Estimates for ideal, clean interfaces

| compound | method | remark | work of separation per unit area [J m⁻²] |
|---|---|---|---|
| Fm-3m Co(111) on I-4 InPS4(100) | ML-r2SCAN+rVV10 | this method failed a lab check: work of separation | 1.8 |